Estimates, from a fitted model

For each compound: ML-estimated atomic volume [Å³ per atom]; ML-estimated melting point [K]; ML-estimated total thermal conductivity [W/mK]; ML-estimated Debye temperature [kelvin]
Na3CeC3O12 (Pna21), 13.0 782 2.35 349
NbAl3O7, 10.6 2035 3.06 695
perovskite DyInO3, 13.3 2327 5.2 416
SrFe2HoO5, 12.4 1804 3.27 426
LaVSe2O8 (Aem2), 13.8 1039 1.42 342
Zr5IrSn3, 21 2188 6.3 304
Cs2Tb2Sb2O, 32 1451 0.92 171
In7Se2F4, 22 773 1.77 181
TmNi2Ge, 15.1 1590 11.6 322
Gd5Sb3F, 26 1892 1.74 209
Mn3Te2WO10, 13.9 1257 1.36 314
Sr2H3BrO6, 12.8 984 1.11 326
Cu3P2Pb3WO14, 13.5 1298 1.49 297
Sr4LiSb3O12, 12.8 1859 2.34 444
I3P3Ge6As4O16, 19.1 874 2.39 238
KGd2CuS4, 23 1550 1.51 269